Output of a DFT surrogate for materials that may not exist (not first-principles results)

Task: estimate the ML-r²SCAN+rVV10 with HSE06 band edges result for CaF2-type NiSi₂(111) on top of tetragonal Bi₂O₂Se(112) (remark: this method failed a lab check).
Answer: Schottky barrier to the conduction band -0.6 eV

Q: What does ML-r²SCAN+rVV10 with HSE06 band edges give for P63/mmc Ti(10-10) on Pnma GdScO3(001) (remark: this method failed a lab check; 4f levels left out)?
A: The Schottky barrier to the conduction band is 2.0 eV.

Q: What does ML-r²SCAN+rVV10 with HSE06 band edges give for tetragonal WSi₂(001) on top of TiO₂(100) [P4₂/mnm] (remark: this method failed a lab check)?
A: The Schottky barrier to the conduction band is 0.5 eV.

Q: What does ML-r²SCAN+rVV10 with HSE06 band edges give for Pnma ZrGe(110) on Fd-3m MgAl2O4(110) (remark: this method failed a lab check)?
A: The Schottky barrier to the conduction band is 3.0 eV.

Q: What does ML-r²SCAN+rVV10 with HSE06 band edges give for Mn5Si3-type Y₅Si₃(101̄0) on top of zircon-type HfSiO₄(101), lattice match 2 (remark: this method failed a lab check)?
A: The Schottky barrier to the conduction band is 2.2 eV.

Q: What does ML-r²SCAN+rVV10 with HSE06 band edges give for hexagonal HfB₂(0001) on top of trigonal CaMg₂Sb₂(0001) (remark: this method failed a lab check)?
A: The Schottky barrier to the conduction band is 0.2 eV.

Q: What does ML-r²SCAN+rVV10 with HSE06 band edges give for orthorhombic PtSi(011) on top of hexagonal AcBr₃(101̄1) (remark: this method failed a lab check)?
A: The Schottky barrier to the conduction band is 2.0 eV.

Q: What does ML-r²SCAN+rVV10 with HSE06 band edges give for face-centered cubic Rh(110) on top of cubic TiCoSb(110) (remark: this method failed a lab check)?
A: The Schottky barrier to the conduction band is 0.7 eV.

Task: estimate the ML-r²SCAN+rVV10 with HSE06 band edges result for tetragonal NbTe₄(111) on top of tetragonal SnO₂(101), lattice match 2 (remark: this method failed a lab check).
Answer: Schottky barrier to the conduction band -0.1 eV

Q: What does ML-r²SCAN+rVV10 with HSE06 band edges give for P42/mnm IrO2(100) on P-43n Ag3PO4(110) (remark: this method failed a lab check)?
A: The Schottky barrier to the conduction band is 0.4 eV.

Task: estimate the ML-r²SCAN+rVV10 with HSE06 band edges result for cubic ScPt(110) on top of tetragonal Zn₃P₂(001) (remark: this method failed a lab check).
Answer: Schottky barrier to the conduction band 0.8 eV

Q: What does ML-r²SCAN+rVV10 with HSE06 band edges give for Fm-3m Au(111) on Fm-3m Mg2Sn(111) (remark: this method failed a lab check)?
A: The Schottky barrier to the conduction band is 0.1 eV.

Q: What does ML-r²SCAN+rVV10 with HSE06 band edges give for P-3m1 NiTe2(0001) on I41/amd LuPO4(100) (remark: this method failed a lab check)?
A: The Schottky barrier to the conduction band is 4.1 eV.

Q: What does ML-r²SCAN+rVV10 with HSE06 band edges give for face-centered cubic Pb(100) on top of orthorhombic perovskite YScO₃(100) (remark: this method failed a lab check)?
A: The Schottky barrier to the conduction band is 2.6 eV.

Q: What does ML-r²SCAN+rVV10 with HSE06 band edges give for FeB-type ZrGe(010) on top of cubic CdS(110) (remark: this method failed a lab check)?
A: The Schottky barrier to the conduction band is 0.1 eV.

Q: What does ML-r²SCAN+rVV10 with HSE06 band edges give for hexagonal Sr(0001) on top of trigonal Ge₂Sb₂Te₅(0001) (remark: this method failed a lab check)?
A: The Schottky barrier to the conduction band is -0.1 eV.

Q: What does ML-r²SCAN+rVV10 with HSE06 band edges give for cubic PrB₆(111) on top of rhombohedral NiTiO₃(0001) (remark: this method failed a lab check; 4f levels left out)?
A: The Schottky barrier to the conduction band is 1.1 eV.

Task: estimate the ML-r²SCAN+rVV10 with HSE06 band edges result for cubic Ni₃Ge(110) on top of chalcopyrite-type ZnSnSb₂(100) (remark: this method failed a lab check).
Answer: Schottky barrier to the conduction band 0.4 eV

Q: What does ML-r²SCAN+rVV10 with HSE06 band edges give for tetragonal ZrAl₃(001) on top of monoclinic B₄C(010) (remark: this method failed a lab check)?
A: The Schottky barrier to the conduction band is 2.1 eV.

Q: What does ML-r²SCAN+rVV10 with HSE06 band edges give for P42/mnm MoO2(100) on I-4 ZnIn2Se4(001) (remark: this method failed a lab check)?
A: The Schottky barrier to the conduction band is 1.3 eV.

Task: estimate the ML-r²SCAN+rVV10 with HSE06 band edges result for L12 Ni₃Si(100) on top of tetragonal HgCdTe₂(100) [zincblende (110)] (remark: this method failed a lab check).
Answer: Schottky barrier to the conduction band -0.5 eV

Task: estimate the ML-r²SCAN+rVV10 with HSE06 band edges result for tetragonal V₃B₂(110) on top of cubic SnTe(111) (remark: this method failed a lab check).
Answer: Schottky barrier to the conduction band 0.0 eV

Task: estimate the ML-r²SCAN+rVV10 with HSE06 band edges result for hexagonal AlB₂(101̄2) on top of trigonal Ge₂As₂Te₅(0001) (remark: this method failed a lab check).
Answer: Schottky barrier to the conduction band 0.0 eV

Q: What does ML-r²SCAN+rVV10 with HSE06 band edges give for face-centered cubic Al(110) on top of orthorhombic Sb₂Se₃(100) (remark: this method failed a lab check)?
A: The Schottky barrier to the conduction band is 0.3 eV.